According to ML-r²SCAN, iodine in aluminum at 650 K has a grain boundary segregation free energy of -1.78 eV.
At the ML-r²SCAN level, cobalt in titanium at 650 K shows a grain boundary segregation free energy of -0.66 eV.
At the ML-r²SCAN level, tellurium in rhodium at 650 K shows a grain boundary segregation free energy of -0.92 eV.
According to ML-r²SCAN, tin in aluminum at 900 K has a grain boundary segregation free energy of -0.64 eV.
At the ML-r²SCAN level, Mg in Ti at 600 K shows a grain boundary segregation free energy of -0.17 eV.
At the ML-r²SCAN level, palladium in cobalt at 750 K shows a grain boundary segregation free energy of -0.31 eV.
At the ML-r²SCAN level, carbon in iridium at 600 K shows a grain boundary segregation free energy of -1.21 eV.
According to ML-r²SCAN, Sn in an hcp Co matrix (T = 900 K) has a grain boundary segregation free energy of -0.55 eV.
According to ML-r²SCAN, lead in ruthenium at 900 K has a grain boundary segregation free energy of -0.99 eV.
According to ML-r²SCAN, calcium in cobalt at 600 K has a grain boundary segregation free energy of -1.49 eV.
At the ML-r²SCAN level, Ga in Pt at 400 K shows a grain boundary segregation free energy of -0.13 eV.
According to ML-r²SCAN, sodium in palladium at 650 K has a grain boundary segregation free energy of -0.23 eV.